Machine-learning estimates, not calculations

Fm-3m Co(100) on top of I4/mmm MoSi2(110) by estimated r²SCAN+rVV10 → work of separation 4.25 J m⁻²
Pm-3m Ni3Ge(110) on top of Fd-3m Ge(110) by estimated r²SCAN+rVV10 (remark: this method failed a lab check: work of separation) → work of separation 3.66 J m⁻²
P63/mmc WSe2(0001) on top of Fd-3m Ag2MoO4(111) by estimated r²SCAN+rVV10 → work of separation 0.5 J m⁻²
AgMg(110) deposited on niobium monoxide-structured NbO(110) by estimated r²SCAN+rVV10 (remark: this method has passed no lab check, and failed one on pairs that react) → work of separation 2.15 J m⁻²
I-42d MgSiAs2(101) on top of Cmc21 BaZnF4(010) by estimated r²SCAN+rVV10 → work of separation 0.63 J m⁻²
Pnnm PtGe2(010) on top of F-43m CdS(100) by estimated r²SCAN+rVV10 (remark: this method failed a lab check: work of separation) → work of separation 0.99 J m⁻²
R-3m Bi3Se4(0001) on Fd-3m LuIr2(110) by estimated r²SCAN+rVV10 → work of separation 2.41 J m⁻²
Fm-3m ZrN(100) on top of F-43m TiCoSb(110) by estimated r²SCAN+rVV10 (remark: this method failed a lab check: work of separation) → work of separation 1.94 J m⁻²
P-3m1 Sb2Te(0001) on top of I4/mcm Pt3Ge(101) by estimated r²SCAN+rVV10 → work of separation 1.44 J m⁻²
P21/m TaS3(10-2) on top of Fm-3m LuN(100) by estimated r²SCAN+rVV10 (remark: this method failed a lab check: work of separation) → work of separation 0.62 J m⁻²
Pm-3m TiRu(100) on top of R-3m Ti8C5(01-12) by estimated r²SCAN+rVV10 → work of separation 5.66 J m⁻²
La(001) on Ni2Si(101) (Co2Si structure) by estimated r²SCAN+rVV10 (remark: this method has passed no lab check, and failed one on pairs that react) → work of separation 3.18 J m⁻²
Fd-3m Fe3O4(111) on top of P63/mmc Hf(10-11) by estimated r²SCAN+rVV10 → work of separation 3.37 J m⁻²
Cmcm FeAl6(100) on top of P4/mmm TaRu(101) by estimated r²SCAN+rVV10 → work of separation 3.74 J m⁻²
I-42d CuAlTe2(110) on top of Fm-3m GeTe(110) by estimated r²SCAN+rVV10 → work of separation 0.72 J m⁻²
I4/mmm NbPd3(112) on top of Pmmn RuB2(100) by estimated r²SCAN+rVV10 → work of separation 4.2 J m⁻²